## DyCoSi (Pnma)
ML-r2SCAN meta-GGA results
imaginary part of the interband dielectric function at 0.5 eV: 40.8

## HfNi$_2$Ga$_5$ (I4/mmm)
ML-r2SCAN meta-GGA results
imaginary part of the interband dielectric function at 0.5 eV: 42.3

## Ba6MoIn2O (Fm-3m)
ML-r2SCAN meta-GGA results
imaginary part of the interband dielectric function at 0.5 eV: 29.4

## PrYNb$_7$Ga$_6$ (I$\bar{4}$3m)
ML-r2SCAN meta-GGA results
imaginary part of the interband dielectric function at 0.5 eV: 74

## ScZrRhTi (P4mm)
ML-r2SCAN meta-GGA results
imaginary part of the interband dielectric function at 0.5 eV: 72

## Y$_2$Ga$_2$Ge (C2/m)
ML-r2SCAN meta-GGA results
imaginary part of the interband dielectric function at 0.5 eV: 43.0

## SrYPdZn (Amm2)
ML-r2SCAN meta-GGA results
imaginary part of the interband dielectric function at 0.5 eV: 76

## VCo$_8$ (I4/mmm)
ML-r2SCAN meta-GGA results
imaginary part of the interband dielectric function at 0.5 eV: 78